Every entry in this file is a machine-learned estimate of what the listed functional would return, not a calculated or measured result. Some random noise has been added.

Going by surrogate HSE06, the pairing energy (isolated neutral defects minus neutral pair, positive if bound) for N at an interstitial site adjacent to the Ta_Sc substitutional defect in bixbyite Sc2O3 should be about 4.6 eV.
[surrogate HSE06] The defect-defect binding energy for a defect pair in anatase TiO2 with F substituting for O next to N occupying one O site (remark: all defects neutral) is 3.28 eV.
The value we adopt for the surrogate HSE06 neutral complex binding energy of Co occupying one Mo site adjacent to one Ru atom in an interstitial position in bulk 2H-MoS2 is 1.9 eV.
Property: neutral complex binding energy; system: the nearest-neighbour configuration of Nb occupying one Si site and the B-on-Si substitution in SiC (P63mc); surrogate HSE06 value: 2.9 eV.
The surrogate HSE06 defect-pair binding energy for the nearest-neighbour configuration of one Nb atom in an interstitial position and an extra O atom between lattice sites in cuprite Cu2O (remark: all defects neutral) is 2.1 eV.
Property: defect-pair binding energy (all species neutral, positive for attraction); system: one As atom in place of a host F atom adjacent to a single Cu interstitial in CaF2 (Fm-3m); surrogate HSE06 value: about 5.15 eV.
The surrogate HSE06 result for the pair stabilization energy (energy saved by combining two neutral defects into a neutral complex) of the Zr_i defect taken up by a vacancy left by a missing In atom in zinc-blende InP is about 4.70 eV.
Going by surrogate HSE06, the defect-pair binding energy for O substituting for As and the Bi-on-As substitution on neighbouring sites in AlAs (remark: all defects neutral) should be 0.35 eV.
We report the surrogate HSE06 defect-defect binding energy for a defect pair in MgO with interstitial S next to a single Na interstitial (remark: all defects neutral) as about 4.40 eV.
For a complex of the As_Zn substitutional defect and P substituting for Se at nearest-neighbour separation in zinc-blende ZnSe, the pairing energy (isolated neutral defects minus neutral pair, positive if bound) at the surrogate HSE06 level of theory is 2.82 eV.
Entry for the Cd_Sc substitutional defect paired with a single C atom replacing Sc at nearest-neighbour distance in bixbyite Sc2O3: surrogate HSE06 defect-pair binding energy (all species neutral, positive for attraction) = 4.6 eV.
Method: surrogate HSE06; property: neutral-pair binding energy; structure: SiC (F-43m) containing a single C interstitial and Re at a site normally held by Si as nearest neighbours; value: 1.8 eV.
Density functional theory with surrogate HSE06 puts the binding energy (separated minus paired, all defects neutral) for the P-on-N substitution and the Se-on-N substitution side by side in cubic BN at about 1.0 eV.
